Estimated by a model fitted to DFT

cubic Ge (100)/tetragonal FeGa3 (001) interface by surrogate r²SCAN+rVV10 -> work of separation 2.08 J/m²